* Hf2Zn2In (Cmmm): ML-DFT-r2SCAN C66 77 GPa
* Nb2AlC on a SiGe(110) substrate: ML-r2SCAN with HSE06 band edges (remark: this method failed a lab check) hole barrier height 0.5 eV